Estimated by a model fitted to DFT

| Crystal | Functional | Remark | Result |
|---|---|---|---|
| Ba(110)/RhSi(001) | estimated r2SCAN+rVV10 | this method has passed no lab check, and failed one on pairs that react | interfacial cleavage energy 2.18 J m-2 |
| monoclinic NiPS$_{3}$(001) deposited on hexagonal K$_{3}$Sb(0001) | estimated r2SCAN+rVV10 | - | work of separation (WoS) 0.58 J m-2 |
| orthorhombic ScGe(010) deposited on cubic PbS(111) | estimated r2SCAN+rVV10 | this method failed a lab check: work of separation | work of separation (WoS) 1.19 J m-2 |
| cubic LaMg(110) deposited on Co2Si-type Ni$_{2}$Ge(101) | estimated r2SCAN+rVV10 | - | work of separation (WoS) 2.76 J m-2 |